Machine-learning estimates, not calculations

hexagonal Sc$_5$Si$_3$ (0001) grown on cubic AlP (111)A by estimated r2SCAN+rVV10 (remark: this method failed a lab check: work of separation) -> ideal work of separation (W$_{sep}$) 2.44 J/m^2
Cmce Ga(111) on R-3m Ca2AsI(0001) by estimated r2SCAN+rVV10 (remark: this method failed a lab check: work of separation) -> ideal work of separation (W$_{sep}$) 0.29 J/m^2
tetragonal TiAl$_3$ (001) grown on hexagonal Hf (0001) by estimated r2SCAN+rVV10 -> ideal work of separation (W$_{sep}$) 4.18 J/m^2
In(101) on Mo5Si3(101) (W5Si3 structure) by estimated r2SCAN+rVV10 (remark: this method has passed no lab check, and failed one on pairs that react) -> separation work 2.32 J/m^2
hexagonal ThNi$_2$ (0001) grown on tetragonal PbTiO$_3$ (100) by estimated r2SCAN+rVV10 (remark: this method failed a lab check: work of separation) -> ideal work of separation (W$_{sep}$) 2.53 J/m^2
tetragonal CuAu (101) grown on orthorhombic ZrPtGe (001) by estimated r2SCAN+rVV10 -> ideal work of separation (W$_{sep}$) 2.76 J/m^2
ZrO$_2$ (111) (baddeleyite structure) covered by Li (110) by estimated r2SCAN+rVV10 (remark: this method failed a lab check: a work of adhesion's change between two substrates) -> separation work 1.18 J/m^2
hexagonal AgCoO$_2$ (10-10) grown on cubic CoO (100) by estimated r2SCAN+rVV10 -> ideal work of separation (W$_{sep}$) 1.22 J/m^2
cubic Au (111) grown on hexagonal Hf (10-11) by estimated r2SCAN+rVV10 -> ideal work of separation (W$_{sep}$) 4.03 J/m^2
hexagonal Nb$_2$AlC (0001) grown on hexagonal CoSn (10-10) by estimated r2SCAN+rVV10 -> ideal work of separation (W$_{sep}$) 4.45 J/m^2
R-3m Ba3V2O8(01-12) on I-42d ZnGeAs2(110) by estimated r2SCAN+rVV10 -> ideal work of separation (W$_{sep}$) 0.69 J/m^2
cubic Rh (111) grown on cubic HoHg (111) by estimated r2SCAN+rVV10 -> ideal work of separation (W$_{sep}$) 3.84 J/m^2
cubic Y$_2$C$_3$ (110) grown on cubic CaS (100) by estimated r2SCAN+rVV10 (remark: this method failed a lab check: work of separation) -> ideal work of separation (W$_{sep}$) 1.03 J/m^2
orthorhombic Ir$_3$Si$_4$ (100) grown on hexagonal CaP (10-10) by estimated r2SCAN+rVV10 (remark: this method failed a lab check: work of separation) -> ideal work of separation (W$_{sep}$) 2.04 J/m^2
Pnnm PtGe2(010) on I4/mcm Ba3TiS5(001) by estimated r2SCAN+rVV10 (remark: this method failed a lab check: work of separation) -> ideal work of separation (W$_{sep}$) 0.96 J/m^2
cubic ThRh$_3$ (110) grown on tetragonal Cr$_5$B$_3$ (101) by estimated r2SCAN+rVV10 -> ideal work of separation (W$_{sep}$) 5.25 J/m^2